Surrogate-model predictions for real and hypothetical materials.

Crystal	Space group	Case	Theory	Remark	Result
Y2Ni4CuP3	P-4m2	(211) surface	ML-r2SCAN meta-GGA	-	vacuum work function 3.95 eV
amorphous La32As37In2Se29	-	-	ML-r2SCAN meta-GGA	a learned potential made the glass	static relative permittivity εr 23.3
NNiZn	R3m, rhombohedral	-	ML-r2SCAN meta-GGA	-	bulk modulus 156 GPa
amorphous Al2O3-doped SiO2 (22.7 mol% Al2O3)	-	-	an ML model of a learned potential	-	mass density (ρ) 2.36 g/cc
Nb2CS2 contact to ML MoTe2	-	-	ML-r2SCAN+rVV10	-	work per unit area to rigidly separate the interface 0.36 J/m^2
BAs(111)A (F-43m) covered by BaPd(010) (Cmcm), lattice match 3	-	-	ML-r2SCAN+rVV10 with HSE06 band edges	this method failed a lab check	n-type Schottky barrier 1.29 eV
amorphous As95Ta5 oxynitride with 15% N	-	-	an ML model of a learned potential	-	mass density (ρ) 4.08 g/cc
Pt(111) coating on Al-terminated Nb2AlC(0001) (211 MAX type)	-	-	ML-r2SCAN+rVV10	this method failed a lab check	work of separation W_sep 4.99 J/m^2
WIr/AlGaN2(000-1) contact	-	-	ML-r2SCAN with HSE06 band edges	this method failed a lab check	n-type Schottky barrier 2.08 eV
InxGa1−xSb (x = 0.3125)/Si0.875Ge0.09375Sn0.03125 grown on Zn0.8125Cd0.1875Se(001)	-	-	ML-HSE06+SOC	this method failed a lab check	conduction band step from In0.3125Ga0.6875Sb to Si0.875Ge0.09375Sn0.03125 -0.48 eV
Na2O13Zr6	C2/m, monoclinic	-	ML-r2SCANh	-	predicted band gap Eg 5.40 eV
LaLuO6RaTi	F-43m, cubic	-	ML-PBE0	without LO-TO splitting	highest Γ-point phonon frequency 767 cm^-1
SSe2Zn3	Cc, monoclinic	Se self-interstitial	ML-r2SCAN with HSE06 band edges	further charges may be stable	E(+/0) - E_VBM 0.56 eV
AlIn26P27	F-43m, cubic	-	ML-HSE06 hybrid DFT	-	predicted band gap Eg 1.59 eV
CdF2(111) (Fm-3m) covered by HfMo2(111) (Fd-3m)	-	-	ML-r2SCAN+rVV10 with HSE06 band edges	this method failed a lab check	n-type Schottky barrier 0.20 eV
La4N2O2S	C2/m	-	ML-HSE06 hybrid DFT	-	clamped-ion dielectric permittivity ε(∞) 5.33
rhodium in cobalt at 750 K	-	-	ML-r2SCAN meta-GGA	-	segregation free energy at grain boundaries (ΔF_seg) -0.22 eV
Mg6Al4Pt6Au	P-6m2	-	ML-r2SCAN meta-GGA	-	mean linear CTE at 300 K 12.1 10⁻⁶/K
amorphous Ti70Ba30 oxide	-	-	ML-r2SCAN meta-GGA	a learned potential made the glass	static relative permittivity εr 20.7
H18O2Si19	Pnc2, orthorhombic	-	ML-r2SCAN+rVV10	-	predicted band gap Eg 2.33 eV
IrSn/InAs(110) contact	-	-	ML-r2SCAN meta-GGA	-	interface energy 0.70 J/m^2
BiCK2O7P(101) surface	P2_1/m, monoclinic	from the bulk band edges	ML-HSE06 hybrid DFT	-	ionization potential 6.52 eV
Al2BaSi2	I4/mmm, tetragonal	-	ML-DFT (PBEsol)	-	shear modulus G 29.5 GPa
crystalline ZrC on an a-ZrO2 substrate	-	-	ML-r2SCAN meta-GGA	a learned potential made the glass; this method failed a lab check	effective work function 4.39 eV
a-B2O3-SiO2-P2O5 (41.9 mol% B2O3 and 13.2 mol% P2O5, balance SiO2)	-	-	ML-r2SCAN+rVV10	a learned potential made the glass	mass density (ρ) 2.11 g/cc
Ba2CuO2I2	C2/m	-	ML-HSEsol	-	clamped-ion dielectric permittivity ε(∞) 4.13
In12La3Y	P4/mmm, tetragonal	paired La-on-In and In-on-La antisites, charge: 0	ML-r2SCAN meta-GGA	-	site-exchange energy for two neighboring atoms 1.25 eV
C8H18F6O6P2S2	R-3m, rhombohedral	-	ML-r2SCAN+rVV10	-	electron band mass 3.8 m₀
Mg2Sn(111) (Fm-3m) covered by KNiF3(110) (Pm-3m)	-	-	ML-r2SCAN+rVV10 with HSE06 band edges	-	valence band step from Mg2Sn to KNiF3 -4.75 eV
Ra2TeS	R-3m	(01-12) surface	ML-r2SCAN+rVV10	-	ionization potential 4.23 eV
a-Se48As32S20	-	-	ML-HSE06 hybrid DFT	a learned potential made the glass	predicted band gap Eg excluding band-tail states 2.30 eV
Fm-3m Pt(111) on P63/mmc Zr2InN(10-10)	-	-	ML-r2SCAN+rVV10	this method failed a lab check	work of separation W_sep 3.63 J/m^2